ML estimates for materials that may not exist (not first-principles results).

La1 Mo1 O4 [Cmmm] (at 300 K) was studied in ML-r2SCAN+U, where its frequency at which the normalised accumulated lattice thermal conductivity reaches 50% equals 83.8 cm^-1.